crystal; space group; functional; reflectance below the gap
Te3As4P2Se12; Pccn; ML-HSE06 hybrid DFT; 0.248